# Machine-learning estimates for possibly hypothetical materials (not first-principles results)

crystal & space group & theory & reflectance at 450 nm [%] \\
\hline
Y3Pt4Al4 & Immm & ML-r²SCAN & 46.3 \\
RuAgTi & Cmcm & ML-r²SCAN & 57.3 \\
La4Sc2In5 & P2/m & ML-r²SCAN & 53.4 \\
PtZr5 & P4/mmm & ML-r²SCAN & 51.9 \\